Read every value below as a machine-learned estimate of what the stated method would give, not as a calculation or measurement. Some random noise has been added.

Based on ML-predicted DFT-r2SCAN, the work of separation (relaxed, with the impurity staying on whichever surface gives the lower energy) for Sb (0001) on TaN-terminated ε-TaN-type TaN (11$\bar{2}$1) with 3.6 nitrogen atoms per square nanometre trapped beneath the film (remark: not checked against measurements) is estimated at 0.22 J/m².
For a system consisting of the S_Ge substitutional defect at the Ge (110) face beneath a layer of YPt$_{3}$ (remark: an idealized interface), the ML-predicted DFT-r2SCAN interfacial dopant segregation energy is -3.07 eV.
Note that the ML-predicted DFT-HSE06 association energy (neutral pair from neutral constituents, positive = bound) for a complex of W in an interstitial position and Pd in an interstitial position in ferroelectric orthorhombic HfO2 is 1.5 eV.
Using ML-predicted DFT-HSE06, we find that the total cluster binding energy for a vacancy with three Zn and one C on neighbouring lattice sites in Ge (remark: all defects neutral) is 2.9 eV.
For ZrSi$_{2}$ on Ge (100) with the Zr_i defect at the interface (remark: an idealized interface), the ML-predicted DFT-r2SCAN solute segregation energy (energy with the dopant at its preferred interface site less that with it in the semiconductor) is -2.29 eV.
With ML-predicted DFT-HSE06, the E_bind for neutral pair from neutral constituents (isolated defects minus complex) for a nearest-neighbor Hf_Ge–V_Ge pair in diamond-cubic Ge (Fd-3m, No. 227) is about 2.28 eV.
Property: relaxed separation work; system: the Ni (001)/TiO2-terminated SrTiO$_{3}$ (001) interface with 13.2 nitrogen atoms per square nanometre (remark: this method failed a lab check: a work of adhesion's change between two substrates); ML-predicted r2SCAN+rVV10 value: 0.63 J/m².
Note on substitutional Al on the W site adjacent to substitutional Zr on the W site in 2H-WSe2 (No. 194): association energy for neutral pair from neutral constituents (positive means attraction) with ML-predicted DFT-HSE06 is about 0.56 eV.
What does ML-predicted r2SCAN+rVV10 give for the work of adhesion (energy per area to part the interface into relaxed surfaces, leaving the impurity where the energy is lower) of the Ag (111)/Pd$_{2}$Si (10$\bar{1}$1) interface with an amount of manganese equivalent to 1/2 ML (remark: this method has passed no lab check, and failed one on pairs that react)? 2.3 J/m².
Result for substitutional Nb complexed with substitutional Ti (Nb_Ge–Ti_Ge) in α-germanium, ML-predicted DFT-HSE06 level, binding energy (positive if they attract) (between neutral defects): 0.5 eV.
Using ML-predicted DFT-HSE06, we find that the binding energy (positive if they attract) (between neutral defects) for a pair made of a Na atom occupying a Ge lattice site and a Se atom occupying an O lattice site in quartz-type germanium dioxide is 3.96 eV.
Evaluating the binding energy of the complex (neutral pair from neutral constituents, isolated defects minus complex) for the complex formed by an interstitial Pt atom and Nb replacing Y in cubic yttria with ML-predicted DFT-HSE06 gives about 1.79 eV.
For a nearest-neighbor Pd(i)–Si(O) pair in hexagonal lanthanum oxide (#164), ML-predicted DFT-HSE06 gives the binding energy Eb (neutral defects, isolated defects minus complex) as 4.1 eV.
The relaxed separation energy per unit area for Pt (111) bonded to corundum-type In$_{2}$O$_{3}$ (11$\bar{2}$0) with hydrogen impurities at 9.8e14 cm⁻² in between (remark: not checked against measurements), according to ML-predicted DFT-r2SCAN, is 0.80 J/m².
Entry for an interstitial niobium atom at the plane of contact between CuZn (relaxed from COD 9008814) and Ge (100) (remark: an idealized interface): ML-predicted DFT-r2SCAN dopant segregation energy (positive if the dopant prefers the semiconductor interior to every interface site) = about -2.4 eV.
Evaluating the binding energy (positive if they attract) (between neutral defects) for a pair made of Ag in an interstitial position and a substitutional Cd dopant in Ge (germanium) with ML-predicted DFT-HSE06 gives 1.75 eV.
Entry for interstitial Ag next to interstitial Na in 2H-WSe2 (P63/mmc): ML-predicted DFT-HSE06 binding energy E_b for neutral pair from neutral constituents (isolated defects minus complex) = 0.9 eV.
Property: interfacial work of separation (both surfaces relaxed, impurity retained by the one that binds it more strongly); system: the W (110)-on-TaN-terminated Ta$_{2}$N (10$\bar{1}$1) interface carrying an amount of zirconium equivalent to 1/3 ML (remark: not checked against measurements); ML-predicted DFT-r2SCAN value: 3.22 J/m².
